Estimates, from a fitted model

Each compound, then its ML-estimated C12 [GPa]
CrIrOs (Fm-3m) = 196
Ni0.84Cu0.16 = 143
K2NaGaSb2 = 12.4
Cu4 Lu1 Si1 = 85
Cu1 Nb2 O9 Pb3 = 71
Pd2 Si1 Zr1 = 144
Cl2 Mn1 O6 = 12.6
Sb7 W3 = 87